| formula | symmetry | method | result |
|---|---|---|---|
| Dy6Ni2Sn | Immm | ML-r2SCAN | imaginary dielectric function ε2 (interband only) at 2 eV 17.8 |
| Ca2PtGe2 | P4/mbm | ML-r2SCAN | width of the hyperbolic frequency range 0.001 eV |